These notes report only estimates from a machine-learned model of what the named methods would give, not calculations or measurements. Some random noise has been added.

For the energy of segregation (dopant at the optimal interface site minus dopant in the semiconductor) for an interstitial Au atom at an interface site in the RhGe/Si(001) stack (remark: an idealized interface), the ML-r2SCAN value is -2.7 eV.
Property: interface segregation energy (lowest-energy interface site minus semiconductor bulk site); system: Ga occupying one Si site at the interface of Si(001) with an overlayer of CaBi2 (remark: an idealized interface); ML-r2SCAN value: -0.32 eV.
The entry for VIr3 on Si(111) with N on the Si sublattice at the interface (remark: an idealized interface) records the ML-r2SCAN interfacial segregation energy (energy at the preferred interface site, taking the semiconductor interior as zero) as -2.39 eV.
Evaluating the interface segregation energy (referenced to the dopant inside the semiconductor, negative if the best interface site attracts it) for interstitial Ni at an interface site in the ScSb/Si(001) stack (remark: an idealized interface) with ML-r2SCAN gives about -1.90 eV.
We report the ML-r2SCAN segregation energy (minimum dopant energy over interface sites minus its energy within the semiconductor) for the VN/Si(110) heterointerface hosting one Cr atom in an interstitial position (remark: an idealized interface) as -1.05 eV.
ML-r2SCAN predicts the best-site segregation energy for the CaAl2/Si(001) heterointerface hosting one Be atom in place of a host Si atom (remark: an idealized interface) to be about -1.4 eV.
